Surrogate-model predictions

surrogate DFT-HSE06 predicts that I on O's site next to Mg on Hf's site in monoclinic HfO2 in P21/c has a binding energy of the complex (> 0 is attractive) for neutral pair from neutral constituents of 5.93 eV.
ML-predicted DFT-HSE06 gives a beryllium–silicon defect pair (Be_Si–Si_N) in beta-Si3N4 in P63/m, No. 176 (remark: shallow levels aren't counted) a (2+/1+) charge transition level above the VBM of 1.42 eV.
ML-predicted DFT-HSE06 gives Zn_i migration in zinc-blende AlAs in F-43m, No. 216 (charge state +2) a migration barrier of 0.59 eV.
ML-estimated DFT-HSE06 gives a barium–carbon defect pair (Ba_W–C_Se) in 2H-WSe2 (remark: shallow levels aren't counted) a (0/1-) charge transition level above the VBM of 0.71 eV.
ML-estimated DFT-HSE06 gives Mn_i migration in bixbyite In2O3 in Ia-3, No. 206 (charge state 0) a migration barrier of 0.74 eV.
ML-predicted DFT-HSE06 gives Nb on Zn's site next to Si on Zn's site in zinc-blende ZnS in F-43m (remark: shallow levels aren't counted) a (2+/1+) charge transition level above the VBM of 2.06 eV.
ML-estimated DFT-HSE06 predicts that P on C's site next to a vacancy of C in 4H-SiC in P63mc has a binding energy of the complex (> 0 is attractive) for P_C[1+] + V_C[2-] ⇌ (P_C–V_C)[1-] of 1.9 eV.
estimated DFT-HSE06 predicts that a scandium–iron defect pair (Sc_Al–Fe_i) in wurtzite AlN in P63mc, No. 186 has a binding energy of the complex (> 0 is attractive) for neutral pair from neutral constituents of 0.44 eV.
estimated DFT-r2SCAN predicts that F migration by the vacancy mechanism in Cu in Fm-3m (fcc, on Cu's site, paired with a vacancy of Cu) has a migration barrier of 0.75 eV.
ML-estimated DFT-HSE06 gives O on F's site next to S on F's site in CaF2 in Fm-3m (remark: shallow levels aren't counted) a (0/1-) charge transition level above the VBM of 5.17 eV.
ML-estimated DFT-HSE06 predicts that Y on Sc's site next to a vacancy of O in cubic Sc2O3 in Ia-3 has a binding energy of the complex (> 0 is attractive) for Y_Sc[0] + V_O[1+] ⇌ (Y_Sc–V_O)[1+] of 0.09 eV.
estimated DFT-r2SCAN predicts that Ti_i migration in monoclinic ZrO2 in P21/c, No. 14 (charge state +3) has a migration barrier of 2.46 eV.
estimated DFT-r2SCAN predicts that Re migration by the interstitial mechanism in Si2N2O in Cmc21 (orthorhombic, charge +2) has a migration barrier of 0.85 eV.
ML-predicted DFT-HSE06 gives P on Hf's site next to Zn on Si's site in HfSiO4 in I41/amd a binding energy of the complex (> 0 is attractive) for P_Hf[3-] + Zn_Si[2-] ⇌ (P_Hf–Zn_Si)[5-] of -1.41 eV.
ML-predicted DFT-HSE06 gives an aluminum–nitrogen defect pair (Al_Ga–N_O) in β-Ga2O3 a binding energy of the complex (> 0 is attractive) for neutral pair from neutral constituents of -0.21 eV.
ML-estimated DFT-HSE06 predicts that a zinc–zirconium defect pair (Zn_Mo–Zr_Mo) in molybdenite (MoS2) in P63/mmc, No. 194 (remark: shallow levels aren't counted) has a (1-/2-) charge transition level above the VBM of 0.26 eV.
ML-estimated DFT-HSE06 gives an indium–hydrogen defect pair (In_Al–H_i) in theta-Al2O3 a binding energy of the complex (> 0 is attractive) for In_Al[0] + H_i[1+] ⇌ (In_Al–H_i)[1+] of 0.08 eV.
surrogate DFT-HSE06 gives Li on Ti's site next to Nb on Ti's site in rutile TiO2 in P42/mnm a binding energy of the complex (> 0 is attractive) for Li_Ti[1-] + Nb_Ti[1+] ⇌ (Li_Ti–Nb_Ti)[0] of 0.16 eV.
estimated DFT-HSE06 predicts that a silicon–iron defect pair (Si_C–Fe_i) in cubic diamond (C) has a binding energy of the complex (> 0 is attractive) for Si_C[0] + Fe_i[0] ⇌ (Si_C–Fe_i)[0] of 0.38 eV.
ML-predicted DFT-HSE06 gives a boron–sulfur defect pair (B_Zr–S_O) in ordered Hf0.5Zr0.5O2 in Pc, No. 7 (modeled as an ordered alloy) (remark: shallow levels aren't counted) a (1+/1-) charge transition level above the VBM of 2.52 eV.
ML-predicted DFT-HSE06 predicts that a silver–nickel defect pair (Ag_Si–Ni_i) in diamond cubic Si in Fd-3m, No. 227 (remark: shallow levels aren't counted) has a (1+/0) charge transition level above the VBM of 0.2 eV.
ML-predicted DFT-HSE06 predicts that Ti on Sn's site next to interstitial Be in rutile SnO2 in P42/mnm has a binding energy of the complex (> 0 is attractive) for Ti_Sn[0] + Be_i[2+] ⇌ (Ti_Sn–Be_i)[2+] of 0.36 eV.
estimated DFT-HSE06 predicts that a vacancy of O next to interstitial Fe in wurtzite ZnO in P63mc (remark: shallow levels aren't counted) has a (4+/3+) charge transition level above the VBM of 0.28 eV.
ML-predicted DFT-r2SCAN gives Se_i migration in zinc-blende GaSb in F-43m, No. 216 (charge state +2) a migration barrier of 1.03 eV.
ML-DFT-r2SCAN predicts that Pd_i migration in ordered zinc-blende Si0.5Ge0.5 in F-43m, No. 216 (charge state +1) has a migration barrier of 0.29 eV.
estimated DFT-HSE06 gives Co_i migration in zinc-blende GaAs in F-43m, No. 216 (charge state +3) a migration barrier of 1.06 eV.
surrogate DFT-HSE06 predicts that Ca on B's site next to Nb on B's site in h-BN in P63/mmc (remark: shallow levels aren't counted) has a (0/1-) charge transition level above the VBM of 3.66 eV.
ML-estimated DFT-r2SCAN gives diffusion of the As_Co-V_Co complex in fluorite-type CoSi2 in Fm-3m, No. 225 a migration barrier of 2.84 eV.
ML-predicted DFT-r2SCAN gives Be migration by the vacancy mechanism in BAs in F-43m (zinc-blende, on B's site, paired with a vacancy of B, charge +2) a migration barrier of 3.04 eV.
ML-predicted DFT-r2SCAN predicts that diffusion of the C_Te-V_Te complex in zinc-blende CdTe in F-43m, No. 216 (charge state -2) has a migration barrier of 1.89 eV.
ML-estimated DFT-HSE06 predicts that Ga on Si's site next to Sc on Si's site in α-quartz SiO2 in P3221 (remark: shallow levels aren't counted) has a (0/1-) charge transition level above the VBM of 1.52 eV.
ML-estimated DFT-HSE06 gives a silicon–vacancy defect pair (Si_Ga–V_O) in InGaZnO4 in P2/m, No. 10 (modeled as an ordered alloy) (remark: shallow levels aren't counted) a (3+/1+) charge transition level above the VBM of 2.45 eV.